Estimated by a model fitted to DFT

θ-Al2O3, defect pair of scandium incorporated on the aluminum sublattice and iron at an interstitial site | ML-estimated DFT-HSE06 | complex binding energy for Sc(Al)⁰ + Fe(i)⁺³ ⇌ (Sc(Al)–Fe(i))⁺³ (positive = bound): 0.11 eV
baddeleyite (ZrO2), defect pair of yttrium incorporated on the zirconium sublattice and chlorine at an interstitial site | ML-estimated DFT-HSE06 (remark: shallow levels aren't counted) | (−1/−2) thermodynamic transition level below the conduction band edge: 1.44 eV
cubic Y2O3 (Ia-3, #206), defect pair of nitrogen incorporated on the oxygen sublattice and sodium at an interstitial site | ML-estimated DFT-HSE06 | complex binding energy for N(O)⁺² + Na(i)⁺¹ ⇌ (N(O)–Na(i))⁺³ (positive = bound): -0.45 eV
zinc-blende GaSb, defect pair of hydrogen at an interstitial site and lithium at an interstitial site | estimated DFT-HSE06 | complex binding energy for n-type limit, E_F = E_c (positive = bound): 0.69 eV